Surrogate-model predictions

Task: estimate the ML-estimated r2SCAN result for Be on Y moving with a neighbouring V_Y, q = -4 in YOF (rhombohedral).
Answer: migration barrier 2.34 eV

Task: estimate the ML-predicted HSE06 result for the Cd interstitial in the +1 charge state in C (diamond-cubic).
Answer: diffusion barrier 2.52 eV

Task: estimate the ML-estimated r2SCAN result for Mn_C bound to a nearest-neighbour C vacancy in the +2 charge state in SiC (4H).
Answer: energy barrier for diffusion (excluding formation) 5.41 eV

Q: What does estimated r2SCAN give for boron migration by the vacancy mechanism in HfO2 (P21/c) (monoclinic, on Hf's site, paired with a vacancy of Hf, charge -5)?
A: The long-range migration barrier is 2.34 eV.

Q: What does ML-estimated HSE06 give for the +1 state of Pt interstitial in Si3N4 (P63/m) (β-phase)?
A: The kinetic barrier to long-range diffusion is 0.52 eV.

Task: estimate the ML-r2SCAN result for S migration by the interstitial mechanism in LiTaO3 (R3c) (rhombohedral, charge 0).
Answer: activation energy for migration 0.72 eV

Q: What does ML-predicted r2SCAN give for migration of interstitial niobium in Al2O3 (R-3c) (corundum, charge +2)?
A: The migration energy is 3 eV.

Q: What does ML-r2SCAN give for the +2 state of the He interstitial in MgO (rock-salt)?
A: The migration enthalpy is 1.09 eV.

Q: What does ML-estimated r2SCAN give for interstitial Zr diffusion in Si (Fd-3m) (diamond-cubic, charge 0)?
A: The energy barrier for diffusion (excluding formation) is 2.2 eV.

Task: estimate the surrogate r2SCAN result for Hf in interstitial configuration, q = 0 in YF3 (orthorhombic).
Answer: migration barrier 1.2 eV

Task: estimate the ML-r2SCAN result for Ta interstitial in charge state +1 in ZrO2 (monoclinic).
Answer: migration energy 2.77 eV

Task: estimate the ML-predicted r2SCAN result for the Pd interstitial in the +2 charge state in ZnTe (zinc-blende).
Answer: energy barrier for diffusion (excluding formation) 0.6 eV